| formula | space group | case | functional | remark | result |
|---|---|---|---|---|---|
| V16CSe15 | Fmm2 | at 300 K | ML-r²SCAN | - | monoisotopic lattice thermal conductivity 6.7 W/m-K |
| rock-salt CdO(100)/orthorhombic Si2N2O(010) | - | - | ML-r²SCAN+rVV10 | this method failed a lab check | ideal work of separation 2.02 J/m2 |
| WO3(−101) (monoclinic tungsten trioxide structure)–AgMg(110) interface | - | - | ML-r²SCAN+rVV10 with HSE06 band edges | - | barrier height ΦBn -0.04 eV |
| chalcocyanite (copper sulphate) | - | - | ML-r²SCAN | - | effective mass (holes) 5.2 m_0 |
| HfC(001) (rock salt structure)–Pt(111) interface | - | - | ML-r²SCAN+rVV10 | this method failed a lab check | ideal work of separation 3.48 J/m2 |
| MnPt4Sn6 intermetallic | I-42m | (021) slab | ML-r²SCAN | - | surface energy per unit area 0.90 J/m2 |
| Y4Se5S (11-1) surface | C2/m | from the bulk band edges | ML-HSE06 | - | ionisation energy 6.31 eV |
| Li2MgHfS4 | C2/m | (001) surface | ML-r²SCAN | - | ionisation energy 4.64 eV |